ML estimates for materials that may not exist

compound  symmetry  case  theory  remark  defect formation energy of the 0 charge state for EF at the valence band edge [eV]
monoclinic cobalt diarsenide  -  hydrogen interstitial (H_{i}), at the defect's most favorable μ limit  ML-r²SCAN with HSE06 band edges  further charges may be stable  1.7
SnSeS3  Pnma  fluorine incorporated on the selenium sublattice (FSe), at the defect's most favorable μ limit  ML-r²SCAN+rVV10 with HSE06 band edges  further charges may be stable  1.0
Ga2Co2As2O9  Pbam  oxygen-site vacancy (VO), at the defect's most favorable μ limit  ML-r²SCAN with HSE06 band edges  further charges may be stable  1.5
AlIn3HgSe3S4  P21  titanium incorporated on the indium sublattice (TiIn), at the defect's most favorable μ limit  ML-r²SCAN+rVV10 with HSE06 band edges  further charges may be stable  1.3
Nb2S9  P-1  tellurium incorporated on the sulfur sublattice (TeS), at the defect's most favorable μ limit  ML-r²SCAN+rVV10 with HSE06 band edges  further charges may be stable  0.4
HgCd3Se4  P-4m2  interstitial Cd, in the growth that favours it most  ML-r²SCAN+rVV10 with HSE06 band edges  further charges may be stable  2.0
baria  P63/mmc  potassium incorporated on the barium sublattice (KBa), at the defect's most favorable μ limit  ML-r²SCAN with HSE06 band edges  further charges may be stable  0.8
Zn3In10Hg2S20  Pnma  iron incorporated on the indium sublattice (FeIn), at the defect's most favorable μ limit  ML-r²SCAN with HSE06 band edges  further charges may be stable  0.5
Cu2MgSiSe4  Pmn21  Al on Mg's site, in the growth that favours it most  ML-r²SCAN with HSE06 band edges  further charges may be stable  1.9
pyrochlore thulium dititanate  -  fluorine incorporated on the oxygen sublattice (FO), at the defect's most favorable μ limit  ML-r²SCAN with HSE06 band edges  further charges may be stable  0.6
Zn8Se7S  F-43m  selenium interstitial (Se_{i}), at the defect's most favorable μ limit  ML-r²SCAN with HSE06 band edges  further charges may be stable  2.3
potassium metaphosphate  P21/c  nitrogen incorporated on the oxygen sublattice (NO), at the defect's most favorable μ limit  ML-r²SCAN with HSE06 band edges  further charges may be stable  2.0